# Output of a DFT surrogate for known or invented materials (not first-principles results)

With ML-r2SCAN+rVV10 with HSE06 band edges, we obtain for a Ni atom occupying a S lattice site in Al$_4$(P$_2$S$_6$)$_3$ (C2, no. 5) (defect formation energy minimized over growth conditions) (remark: further charges may be stable) an energy of defect formation with the Fermi level at the gap centre of 1.9 eV.

With ML-r2SCAN with HSE06 band edges, we obtain for Cl on O's site in CaSb2O6 (P-31m) (in the growth that favours it most) (remark: further charges may be stable) an energy of defect formation with the Fermi level at the gap centre of 1.1 eV.

Calculations on a C atom occupying an O lattice site in Si$_5$O(TaO$_4$)$_6$ (R-3, no. 148) (defect formation energy minimized over growth conditions) with ML-r2SCAN with HSE06 band edges (remark: further charges may be stable) yield an energy of defect formation with the Fermi level at the gap centre of 3.6 eV.

With ML-r2SCAN with HSE06 band edges, we obtain for a Fe atom occupying a Rh lattice site in RhSbS$_3$ (Pnma, no. 62) (defect formation energy minimized over growth conditions) (remark: further charges may be stable) an energy of defect formation with the Fermi level at the gap centre of 0.4 eV.

With ML-r2SCAN with HSE06 band edges, we obtain for a Ru vacancy in Li$_4$VIn$_3$Ru$_6$O$_{24}$ (P-1, no. 2) (defect formation energy minimized over growth conditions) (remark: further charges may be stable) an energy of defect formation with the Fermi level at the gap centre of 4.7 eV.

Calculations on Co on Cu's site in LiCuMgSnS4 (I-4) with an ML model of the study of a defect (r2SCAN, against HSE06's band edges) (remark: further charges may be stable) yield a defect formation energy at mid-gap under the most favorable growth conditions of 0.4 eV.

With ML-r2SCAN with HSE06 band edges, we obtain for a K atom occupying a Mg lattice site in BaMg$_3$(CO$_3$)$_4$ (R32, no. 155) (defect formation energy minimized over growth conditions) (remark: further charges may be stable) an energy of defect formation with the Fermi level at the gap centre of 0.6 eV.

With ML-r2SCAN+rVV10 with HSE06 band edges, we obtain for a Ga atom occupying a Sn lattice site in stannic sulfide (P2$_1$/c, no. 14) (defect formation energy minimized over growth conditions) (remark: further charges may be stable) an energy of defect formation with the Fermi level at the gap centre of 0.6 eV.

Calculations on Co in an interstitial position in barium aluminum niobate (R-3m, no. 166) with an ML model of the study of a defect (r2SCAN, against HSE06's band edges) (remark: further charges may be stable) yield a defect formation energy at mid-gap under the most favorable growth conditions of 2.6 eV.

With ML-r2SCAN with HSE06 band edges, we obtain for Zr on Lu's site in BaLu2O4 (Pnma) (in the growth that favours it most) (remark: further charges may be stable) an energy of defect formation with the Fermi level at the gap centre of -1.5 eV.

Calculations on O vacancy in RbFeO2 (P-62c) (in the growth that favours it most) with ML-r2SCAN with HSE06 band edges (remark: further charges may be stable) yield an energy of defect formation with the Fermi level at the gap centre of 1.1 eV.

With ML-r2SCAN with HSE06 band edges, we obtain for an Er atom occupying a Ca lattice site in monocalcium silicate (P-1, no. 2) (defect formation energy minimized over growth conditions) (remark: further charges may be stable) an energy of defect formation with the Fermi level at the gap centre of -0.8 eV.

With ML-r2SCAN with HSE06 band edges, we obtain for a Nb vacancy in aluminum orthoniobate (C2/m, no. 12) (defect formation energy minimized over growth conditions) (remark: further charges may be stable) an energy of defect formation with the Fermi level at the gap centre of 6.2 eV.

Calculations on a F atom occupying an O lattice site in Bi(HSeO$_3$)(SeO$_3$) (Cc, no. 9) (defect formation energy minimized over growth conditions) with ML-r2SCAN+rVV10 with HSE06 band edges (remark: further charges may be stable) yield an energy of defect formation with the Fermi level at the gap centre of 1.0 eV.

With ML-r2SCAN with HSE06 band edges, we obtain for a Li atom occupying a Zn lattice site in Zn$_2$Ge$_2$AsP$_3$ (C2, no. 5) (defect formation energy minimized over growth conditions) (remark: further charges may be stable) an energy of defect formation with the Fermi level at the gap centre of 0.3 eV.

Calculations on a Se vacancy in In$_6$Se$_7$ (P2$_1$/m, no. 11) (defect formation energy minimized over growth conditions) with ML-r2SCAN+rVV10 with HSE06 band edges (remark: further charges may be stable) yield an energy of defect formation with the Fermi level at the gap centre of 1.1 eV.